Surrogate-model predictions for real and hypothetical materials.

The (100) surface plane of ordered Mg<sub>1.5</sub>Cd<sub>0.5</sub>ZnAs<sub>2</sub> (P4<sub>2</sub>mc, #105) was studied in ML-DFT-r2SCAN, where its surface energy per unit area equals 0.6 J m⁻². Within ML-r2SCAN+rVV10, RbTlSn<sub>2</sub>Br<sub>6</sub> (R3, #146) is found to have an effective mass of electrons of 0.9 m_0.